Predictions of a model fitted to DFT for possibly hypothetical materials.

- Ba2SnP2O7 (P-1), neutral O monovacancy (V_O), O-rich chemical potentials: ML-HSE06 defect formation energy 4.5 eV
- Na2ScIn5Sb2Te7 (I-4m2), neutral Te monovacancy (V_Te), Te-rich chemical potentials: ML-r2SCAN+rVV10 defect formation energy 2.4 eV
- LaScCCl2 (P21/m), neutral Sc monovacancy (V_Sc), Sc-rich chemical potentials: ML-r²SCAN defect formation energy 6.0 eV
- YGeSn (P63/mmc), neutral Sn monovacancy (V_Sn), Sn-rich chemical potentials: ML-r²SCAN defect formation energy 0.3 eV
- hafnium niobium boride HfNbB25 (P-1), neutral Nb monovacancy (V_Nb), Nb-rich chemical potentials: ML-r²SCAN defect formation energy 2.9 eV
- lithium strontium cerium sulfide LiSr2CeS (P4/nmm), neutral S monovacancy (V_S), S-rich chemical potentials: ML-r²SCAN defect formation energy 5.2 eV
- lanthanum scandium oxide La3ScO6 (R-3), neutral O monovacancy (V_O), O-rich chemical potentials: ML-r²SCAN defect formation energy 6.8 eV
- TlCeSe2 (R-3m), neutral Se vacancy, Se-rich: ML-r²SCAN defect formation energy 4.2 eV
- strontium gallium carbide SrGaC (P4/nmm), neutral C monovacancy (V_C), C-rich chemical potentials: ML-r²SCAN defect formation energy 0.9 eV
- titanium copper silicide TiCuSi (Ima2), neutral Ti monovacancy (V_Ti), Ti-rich chemical potentials: ML-r²SCAN defect formation energy 2.8 eV
- tantalum disilicide (TaSi2) (Cmcm), neutral Ta monovacancy (V_Ta), Ta-rich chemical potentials: ML-r²SCAN defect formation energy 3.3 eV
- Ba-Mg-Au compound Ba3Mg4Au4 (Immm), neutral Au monovacancy (V_Au), Au-rich chemical potentials: ML-r²SCAN defect formation energy 1.8 eV